# Machine-learning estimates

We ran ML-r²SCAN on TiPtNi2(021) surface (Cmcm, no. 63) and found that its specific surface energy is 2.42 J m-2.
When N replacing Te (NTe) in BaPdTe (I41md, no. 109) is calculated with ML-HSE06 (remark: further charges may be stable), the ε(-1/0) − Ev is 0.60 eV.
When Yb2SeO6 (P31c, no. 159) is calculated with ML-r²SCAN, the hole effective mass mp* is 8.0 mₑ.
When LiCaCuAl (F-43m, no. 216) is calculated with ML-r²SCAN, the bare plasma frequency ωpl is 6.09 eV.
We ran ML-r2SCAN+U on the (2-1-13) surface of KFe(SeO3)2 (R-3) (from the bulk band edges) and found that its ionisation energy is 6.71 eV.
When tetragonal CoSn2 (110) on a cubic Cs2PtCl6 (100) substrate is calculated with ML-r2SCAN+rVV10 (remark: this method failed a lab check), the work of separation W_sep is 0.20 J m-2.
When Co (0001)/bixbyite-type Y2O3 (110) is calculated with ML-r2SCAN+rVV10 with HSE06 band edges, the barrier height ΦBn is 2.29 eV.
When HInO2 (R-3, no. 148) is calculated with ML-r²SCAN, the ε∞ (r2SCAN) is 3.57.
We ran ML-r²SCAN on Ba2SrIn(101) surface (P4mm, no. 99) and found that its workfunction is 2.47 eV.
We ran ML-r2SCAN+rVV10 with HSE06 band edges on a bcc Cr (100) contact to tetragonal HgCdTe2 (001) [zincblende (100)] (remark: this method failed a lab check) and found that its barrier height ΦBn is -0.28 eV.
We ran ML-r2SCAN+rVV10 on BaScTe3 (Cmc21, no. 36) and found that its bare plasma frequency ωpl is 2.34 eV.
We ran ML-r2SCAN+rVV10 on a-Al0.52Si0.36Ta0.12O1.287N0.342 (remark: a learned potential made the glass) and found that its ΔE_form is -2.65 eV per atom.
When Si and Cu on each other's sites in Cu3Si (P63/mmc, no. 194) (charge: 0) is calculated with ML-r²SCAN, the ΔE for site exchange of a nearby atom pair is 0.87 eV.
We ran ML-HSE06 on C14H14INO (P21) and found that its estimated E_gap is 4.08 eV.
When cubic NiMnSb (111) on an orthorhombic RuAs2 (010) substrate is calculated with ML-r2SCAN+rVV10 (remark: this method failed a lab check), the work of separation W_sep is 2.23 J m-2.
We ran ML-r²SCAN on Zr3NiRh2 (Cmm2, no. 35) and found that its bare plasma frequency ωpl is 3.47 eV.
When cubic ThN (111) on a thortveitite-type In2Si2O7 (010) substrate is calculated with ML-r2SCAN+rVV10 (remark: this method failed a lab check), the work of separation W_sep is 3.52 J m-2.
When Sr2ScRh4Y3 (P-4m2, no. 115) is calculated with ML-r²SCAN, the bare plasma frequency ωpl is 2.90 eV.
We ran ML-HSE06 + SOC on InxAl1−xAs (x = 0.5)/InxGa1−xAs (x = 0.4375), pseudomorphic on InP(110) (remark: this method failed a lab check) and found that its CBO (In0.4375Ga0.5625As − In0.5Al0.5As) is -0.52 eV.
When Mg2BeHgSe2O2 (I-42d, no. 122) is calculated with ML-evGW0, the estimated E_gap is 2.71 eV.
When amorphous S29Y26Zr25Al20 oxide is calculated with ML-r2SCAN+rVV10 (remark: a learned potential made the glass), the Young modulus is 91 GPa.
When hexagonal YCuO2 (11-20) grown on trigonal CaMg2Sb2 (0001) is calculated with ML-r2SCAN+rVV10 with HSE06 band edges, the VBO (YCuO2 − CaMg2Sb2) is -2.30 eV.
When BaZrN2(001) surface (P4/nmm, no. 129) is calculated with ML-r2SCAN+rVV10, the ionisation energy is 2.27 eV.
When AgYP2S6 (P-31c, no. 163) is calculated with ML-r2SCAN+rVV10, the hole effective mass mp* is 2.50 mₑ.